Task: estimate the ML-r2SCAN+rVV10 with HSE06 band edges result for the Ru(10-10)–monolayer MoS2 interface (remark: this method failed a lab check).
Answer: electron barrier 0.83 eV

Q: What does ML-r2SCAN+rVV10 with HSE06 band edges give for the IrO2(110)–monolayer phosphorene interface (remark: this method failed a lab check)?
A: The electron barrier is 0.30 eV.

Task: estimate the ML-r2SCAN+rVV10 with HSE06 band edges result for the PtTe2–monolayer SnS interface (remark: this method failed a lab check).
Answer: electron barrier 1.15 eV

Q: What does ML-r2SCAN+rVV10 with HSE06 band edges give for the TiTe2–monolayer HfSe2 interface (remark: this method failed a lab check)?
A: The electron barrier is 0.31 eV.

Q: What does ML-r2SCAN+rVV10 with HSE06 band edges give for monolayer WSi2N4 on Pd(110) (remark: this method failed a lab check)?
A: The electron barrier is 1.00 eV.

Task: estimate the ML-r2SCAN+rVV10 with HSE06 band edges result for monolayer ZrS2 on NbN(100) (remark: this method failed a lab check).
Answer: electron barrier 0.33 eV

Q: What does ML-r2SCAN+rVV10 with HSE06 band edges give for the In(001)–monolayer SnS interface (remark: this method failed a lab check)?
A: The electron barrier is 0.81 eV.

Q: What does ML-r2SCAN+rVV10 with HSE06 band edges give for monolayer PdS2 on ZrSiTe (remark: this method failed a lab check)?
A: The electron barrier is 0.93 eV.

Task: estimate the ML-r2SCAN+rVV10 with HSE06 band edges result for the Pd(100)–monolayer WSSe (Se side down) interface (remark: this method failed a lab check).
Answer: electron barrier 1.25 eV

Q: What does ML-r2SCAN+rVV10 with HSE06 band edges give for the As(0001)–monolayer TiS3 interface (remark: this method failed a lab check)?
A: The electron barrier is 0.28 eV.

Task: estimate the ML-r2SCAN+rVV10 with HSE06 band edges result for the PdTe2–monolayer GeS interface (remark: this method failed a lab check).
Answer: electron barrier 1.44 eV

Task: estimate the ML-r2SCAN+rVV10 with HSE06 band edges result for monolayer Bi2Se3 on Nb2CS2 (remark: this method failed a lab check).
Answer: electron barrier 0.17 eV